Surrogate-model predictions

formula & system & theory & remark & transition level above valence band (+1/0) [eV] \\
\hline
germanium & complex of the chromium interstitial and the nickel interstitial & ML-estimated HSE06 hybrid DFT & shallow levels aren't counted & 0.63 \\